SrMoO4 (I41/a), interstitial H
functional: ML-DD-RSH-CAM
remark: further charges may be stable
(1-/0) charge transition level above the VBM: 6.06 eV

C18H6F6N2O4 (P21/c), S on F's site
functional: ML-r2SCAN+rVV10 with HSE06 band edges
remark: further charges may be stable
(1-/0) charge transition level above the VBM: 1.86 eV

Nb2 Se9 (P1̄, No. 2), Si(Se)
functional: ML-r2SCAN+rVV10 with HSE06 band edges
remark: further charges may be stable
(1-/0) charge transition level above the VBM: 0.96 eV

La2W2O9 (P-1), interstitial H
functional: ML-HSE
remark: further charges may be stable
(1-/0) charge transition level above the VBM: 4.24 eV